* (411) Ba2Cu3O4Br2 surface (space group I4/mmm): ML-DFT (r2SCAN) ionization potential 4.29 eV
* DyOF (dysprosium oxyfluoride) (space group P4/nmm), (001) face: ML-DFT (r2SCAN) (remark: 4f levels left out) ionization potential 7.22 eV